Surrogate-model predictions for possibly hypothetical materials.

We ran ML-r2SCAN+rVV10 with HSE06 band edges on cubic BeS(110) with a rhombohedral Ba2NF(0001) overlayer and found that its valence offset (film less substrate) is 2.9 eV.
We ran ML-r2SCAN+rVV10 with HSE06 band edges on tetragonal HfO2(001) with an orthorhombic Sr2In2O5(100) overlayer, coincidence cell 2 and found that its valence offset (film less substrate) is 2.5 eV.
We ran ML-r²SCAN on K3AsS3 (space group C2/m) and found that its shear modulus is 9 GPa.
We ran ML-r2SCAN+rVV10 on the orthorhombic CaSnO3(001)/cubic SiC2N4(100) interface (remark: this method failed a lab check) and found that its work of separation is 1.6 J/m².
We ran ML-HSE on amorphous Sr52Si41Ti7 oxide (remark: a learned potential made the glass) and found that its predicted gap with tail states is 4.9 eV.
We ran ML-r2SCAN+rVV10 with HSE06 band edges on orthorhombic La2TiO5(001) with a cubic BaTe(100) overlayer and found that its valence offset (film less substrate) is 2.4 eV.
We ran ML-r²SCAN on the (103) face of Li2LaTa2O7 (space group I4/mmm, #139) and found that its surface energy is 1.0 J/m².
We ran ML-HSE on AgGaTeSe (space group I2_12_12_1, #24) and found that its energy of formation is -0.5 eV per atom.
When AgNiPO4 (space group P2_1/c, #14) is calculated with ML-HSE, the electronic permittivity is 3.3.
We ran ML-r²SCAN on the (0001) face of LaPt4In4 (space group P6_3/mmc, #194) and found that its work function is 4.1 eV.
When the 1L MoSSe (Se side down)/VN(100) interface is calculated with ML-r2SCAN+rVV10 with HSE06 band edges (remark: this method failed a lab check), the electron barrier is 0.4 eV.
We ran ML-r2SCAN+rVV10 on amorphous Hf52Ta42Si6 oxide (remark: a learned potential made the glass) and found that its density is 8.2 g/cm³.
When amorphous Si53Al41Y6 oxynitride with 30% N is calculated with ML-r²SCAN (remark: a learned potential made the glass), the static dielectric constant is 8.
We ran an ML model of a learned potential on glassy Si0.73Sr0.27O0.865N0.577 and found that its density is 3.2 g/cm³.
When amorphous Ga66Zn15Mg13Sn6 oxide is calculated with ML-r2SCAN+rVV10 (remark: a learned potential made the glass), the Young's modulus is 114 GPa.
When glassy 44ZrO2–31HfO2–25MgO (mol%) is calculated with ML-r2SCAN with HSE06's shift (remark: a learned potential made the glass; this method failed a lab check), the predicted Tauc gap is 5.3 eV.